Approximate values from a learned model for known or invented materials (not simulated directly):

According to ML-r²SCAN+rVV10, Pt3Sn (111) bonded to TiAl-terminated Ti3AlN (111) (remark: this method failed a lab check) has a work of adhesion (capped at twice the metal surface energy) of 3.40 J m⁻².
According to ML-r²SCAN+rVV10, Pb(001) on SiO2(111) (α-cristobalite structure) (remark: this method failed a lab check) has a work of adhesion (capped at twice the metal surface energy) of 0.377 J m⁻².
At the ML-r²SCAN+rVV10 level, magnesium (0001) bonded to B-terminated zirconium diboride (0001) (remark: this method failed a lab check) shows a work of adhesion (capped at twice the metal surface energy) of 1.34 J m⁻².
According to ML-r²SCAN+rVV10, lithium (110) bonded to tantalum monoboride (101) (remark: this method failed a lab check) has a work of adhesion (capped at twice the metal surface energy) of 1.09 J m⁻².
According to ML-r²SCAN+rVV10, lanthanum (111) bonded to sodium chloride (110) (remark: this method failed a lab check) has a work of adhesion (capped at twice the metal surface energy) of 0.56 J m⁻².
At the ML-r²SCAN+rVV10 level, nickel (111) bonded to B-terminated vanadium diboride (0001) (remark: this method failed a lab check) shows a work of adhesion (capped at twice the metal surface energy) of 4.68 J m⁻².
At the ML-r²SCAN+rVV10 level, Au(001) on AlPO4(10−12) (berlinite structure) (remark: this method failed a lab check) shows a work of adhesion (capped at twice the metal surface energy) of 0.418 J m⁻².
According to ML-r²SCAN+rVV10, platinum (001) bonded to titanium carbide (001) (remark: this method failed a lab check) has a work of adhesion (capped at twice the metal surface energy) of 3.55 J m⁻².
According to ML-r²SCAN+rVV10, zinc (0001) bonded to palladium monosilicide (011) (remark: this method failed a lab check) has a work of adhesion (capped at twice the metal surface energy) of 1.13 J m⁻².
At the ML-r²SCAN+rVV10 level, K(110) on MoN(10−11) (δ-MoN structure) (remark: this method failed a lab check) shows a work of adhesion (capped at twice the metal surface energy) of 0.268 J m⁻².
According to ML-r²SCAN+rVV10, Sr(001) on MgWO4(010) (wolframite structure) (remark: this method failed a lab check) has a work of adhesion (capped at twice the metal surface energy) of 0.78 J m⁻².
At the ML-r²SCAN+rVV10 level, iron (110) bonded to calcium oxide (110) (remark: this method failed a lab check) shows a work of adhesion (capped at twice the metal surface energy) of 1.91 J m⁻².
According to ML-r²SCAN+rVV10, Pt(111) on Ta2C(01−11) (anti-CdI2 structure) (remark: this method failed a lab check) has a work of adhesion (capped at twice the metal surface energy) of 4.36 J m⁻².
At the ML-r²SCAN+rVV10 level, Sb(0001) on WO3(010) (monoclinic tungsten trioxide structure) (remark: this method failed a lab check) shows a work of adhesion (capped at twice the metal surface energy) of 0.345 J m⁻².
According to ML-r²SCAN+rVV10, thallium (0001) bonded to Pd-terminated PdCoO2 (0001) (remark: this method failed a lab check) has a work of adhesion (capped at twice the metal surface energy) of 0.97 J m⁻².
According to ML-r²SCAN+rVV10, Zn(0001) on WO3(−101) (monoclinic tungsten trioxide structure) (remark: this method failed a lab check) has a work of adhesion (capped at twice the metal surface energy) of 0.53 J m⁻².